# Estimates from a network trained on simulations for known or invented materials (not calculations)

lanthanum iron germanide LaFeGe (No. 186), interchange of one Fe atom and one Ge atom, charge: 0
functional: ML-DFT (r2SCAN)
site-exchange energy for two neighboring atoms: 1.50 eV

CdZnS2 (Pmc21), Cd and Zn on each other's sites, charge: 0
functional: ML-DFT (r2SCAN)
site-exchange energy for two neighboring atoms: -0.04 eV

cesium cadmium phosphide CsCdP (No. 63), interchange of one Cd atom and one Cs atom, charge: 0
functional: ML-r2SCAN+rVV10
site-exchange energy for two neighboring atoms: 2.22 eV

BiScO3 (R-3), Bi and Sc on each other's sites, charge: 0
functional: ML-DFT (r2SCAN)
site-exchange energy for two neighboring atoms: 1.61 eV

calcium gallium oxide Ca8Ga8O19 (No. 8), interchange of one O atom and one Ga atom, charge: 0
functional: ML-DFT (r2SCAN)
site-exchange energy for two neighboring atoms: 6.87 eV

intermetallic Nb2Al9 (No. 14), interchange of one Al atom and one Nb atom, charge: 0
functional: ML-DFT (r2SCAN)
site-exchange energy for two neighboring atoms: 1.78 eV

calcium copper antimonide CaCu2Sb2 (No. 139), interchange of one Cu atom and one Sb atom, charge: 0
functional: ML-DFT (r2SCAN)
site-exchange energy for two neighboring atoms: 1.55 eV

strontium cobalt silicide SrCo2Si2 (No. 164), interchange of one Co atom and one Si atom, charge: 0
functional: ML-DFT (r2SCAN)
site-exchange energy for two neighboring atoms: 2.87 eV

cesium scandium oxide CsScO2 (No. 166), interchange of one Cs atom and one Sc atom, charge: 0
functional: ML-DFT (r2SCAN)
site-exchange energy for two neighboring atoms: 5.09 eV

intermetallic ScPd9In2 (No. 166), interchange of one In atom and one Sc atom, charge: 0
functional: ML-DFT (r2SCAN)
site-exchange energy for two neighboring atoms: 0.03 eV

lanthanum scandium antimonide La3ScSb2 (No. 72), interchange of one Sc atom and one La atom, charge: 0
functional: ML-r2SCAN+rVV10
site-exchange energy for two neighboring atoms: 0.32 eV

Ni2MoO6 (P1), Ni and Mo on each other's sites, charge: 0
functional: ML-r2SCAN+U
site-exchange energy for two neighboring atoms: 2.05 eV